Estimates for ideal, clean interfaces

We ran ML-predicted r2SCAN+rVV10 on Sn(100) on C-ended Ti3AlC(001) (antiperovskite structure) (remark: this method has passed no lab check, and failed one on pairs that react) and found that its work of separation W_sep is 2.1 J/m². We ran ML-predicted r2SCAN+rVV10 on a film of cubic ScAl3(111) on fcc Ag(110) and found that its work of separation W_sep is 2.1 J/m². We ran ML-predicted r2SCAN+rVV10 on a film of tetragonal TlAlF4(001) on cubic MgS(100) and found that its work of separation W_sep is 0.3 J/m². We ran ML-predicted r2SCAN+rVV10 on a film of pyrite-type PdAs2(100) on orthorhombic Cr3C2(001) and found that its work of separation W_sep is 3 J/m². When a film of C15 ScNi2(110) on cubic V3Sn(100) is calculated with ML-predicted r2SCAN+rVV10, the work of separation W_sep is 4.1 J/m². We ran ML-predicted r2SCAN+rVV10 on I-42d CuInS2(101) on F-43m InP(110) and found that its work of separation W_sep is 0.9 J/m². When a film of orthorhombic BaCO3(101) on cubic SrTiO3(100) is calculated with ML-predicted r2SCAN+rVV10, the work of separation W_sep is 1 J/m². We ran ML-predicted r2SCAN+rVV10 on a film of cubic TlBr(110) on chalcopyrite CaGeN2(001) and found that its work of separation W_sep is 0.9 J/m².